Estimates, from a fitted model

Columns: ML-estimated bulk modulus [GPa]; ML-estimated fusion temperature [kelvin]; ML-estimated volume per atom [Å³]
hexagonal Mn2InNi0.75N0.25 (P6_3/mmc, #194), 90, 1212, 14.62
Bi2 Os1 Tb6, 66, 1696, 27.6
C4 Ga1 Si1 Ti6, 170, 2364, 12.21
Br10 Cu4 K4 O1, 16, 659, 27.8
Ag0.7Te0.3, 62, 1120, 22.2
Ge4Ir2O, 160, 1421, 15.94
Ge5 O1 Te4, 32, 777, 26.0
Ba1 F3 K1, 40, 1324, 20.4
P2Se2O11, 52, 718, 12.27
cubic Cd12 Ce1 Ru4 (Im-3, #204), 90, 1153, 19.86
HgSe0.35S0.65, 56, 1029, 26.0
Ba2 Ni1 O2 Se2 Sr2, 51, 1599, 24.4
Fe2 Hf2 La1, 80, 1472, 20.2
CoCl, 30, 866, 18.67
C1 Tl3, 43, 656, 23.9
Sr5As4, 45, 1765, 29.6